{"formula": "CuSi3S4", "sg": "P2/m", "xc": "ML-r2SCAN", "cohesion energy [eV atom⁻¹]": 4.23}